## film of cubic Mo(110) on orthorhombic AlGaN2(010) [wurtzite (10-10)]
ML-r2SCAN+rVV10 results
remark: this method failed a lab check
work of interfacial separation: 3.03 J/m^2

## film of cubic Au(111) on tetragonal Ba2CaWO6(101), coincidence cell 3
ML-r2SCAN+rVV10 results
remark: this method failed a lab check
work of interfacial separation: 0.67 J/m^2

## film of cubic RuAl(110) on rhombohedral GeSb2Te4(0001), coincidence cell 2
ML-r2SCAN+rVV10 results
remark: this method failed a lab check
work of interfacial separation: 1.63 J/m^2

## film of rhombohedral IrF3(0001) on cubic Ar(111)
ML-r2SCAN+rVV10 results
remark: this method failed a lab check
work of interfacial separation: 0.39 J/m^2

## film of orthorhombic Bi2MoO6(100) on cubic CuBr(110)
ML-r2SCAN+rVV10 results
remark: this method failed a lab check
work of interfacial separation: 0.50 J/m^2

## film of tetragonal CuAu(101) on orthorhombic SiSe2(100), coincidence cell 2
ML-r2SCAN+rVV10 results
remark: this method failed a lab check
work of interfacial separation: 0.41 J/m^2

## P63/mmc MnTe(10-10) on Ia-3 Y2O3(110)
ML-r2SCAN+rVV10 results
remark: this method failed a lab check
work of interfacial separation: 0.53 J/m^2

## Pnma ZrGe(001) on R32 Ni3S2(10-11)
ML-r2SCAN+rVV10 results
remark: this method failed a lab check
work of interfacial separation: 1.96 J/m^2

## film of monoclinic NbAs2(20-1) on tetragonal Ga2AsP(001) [zincblende (100)]
ML-r2SCAN+rVV10 results
remark: this method failed a lab check
work of interfacial separation: 1.20 J/m^2

## P2/c ScNbO4(110) on Fm-3m CaF2(110)
ML-r2SCAN+rVV10 results
remark: this method failed a lab check
work of interfacial separation: 1.40 J/m^2

## film of cubic NdSe(100) on tetragonal Cu2CdSnS4(001)
ML-r2SCAN+rVV10 results
remark: this method failed a lab check
work of interfacial separation: 1.56 J/m^2

## P63/mmc La(0001) on P4/mmm CuAu(110)
ML-r2SCAN+rVV10 results
remark: this method failed a lab check
work of interfacial separation: 2.89 J/m^2